These calculated values have been blurred a little, so none is exact

| compound | space group | system | theory | remark | result |
|---|---|---|---|---|---|
| β-carborundum | - | V_C-V_Si pair | approximate hybrid DFT (HSE06) | v_Si can rearrange into a lower defect | binding energy (positive if they attract) (v_C(+2) + v_Si(-1) → v_C–v_Si(+1)) 3.21 eV |
| monoclinic hafnium zirconate | #7 | Ga_Hf-Ti_Hf pair, atomically ordered alloy | approximate hybrid DFT (HSE06) | - | binding energy (positive if they attract) (Ga_Hf(-1) + Ti_Hf(-2) → Ga_Hf–Ti_Hf(-3)) 0.08 eV |
| beta-gallium sesquioxide | #12 | In_Ga-V_Ga pair | approximate hybrid DFT (HSE06) | In_Ga–v_Ga(-3) may not be converged; In_Ga–v_Ga can rearrange into a lower defect; v_Ga can rearrange into a lower defect | binding energy (positive if they attract) (Fermi level at the conduction band's bottom) -0.28 eV |
| C | Fd-3m | O on C's site next to P on C's site | approximate hybrid DFT (HSE06) | - | binding energy (positive if they attract) (O_C(+1) + P_C(+1) → O_C–P_C(+2)) -0.54 eV |
| sinoite (disilicon dinitride oxide) | - | V_O-V_O pair | approximate hybrid DFT (HSE06) | - | binding energy (positive if they attract) (v_O(-1) + v_O(0) → v_O–v_O(-1)) 0.69 eV |
| hexagonal La2O3 | P-3m1 | Ge on La's site next to Y on La's site | approximate hybrid DFT (HSE06) | - | binding energy (positive if they attract) (between neutral defects) 0.39 eV |
| cubic Y2O3 | Ia-3 | Si on Y's site next to interstitial H | approximate hybrid DFT (HSE06) | - | binding energy (positive if they attract) (Si_Y(+1) + H_i(-1) → Si_Y–H_i(0)) 0.52 eV |
| w-aluminium nitride | - | Ge_Al-O_N pair | approximate hybrid DFT (HSE06) | - | binding energy (positive if they attract) (Ge_Al(-1) + O_N(-1) → Ge_Al–O_N(-2)) 1.6 eV |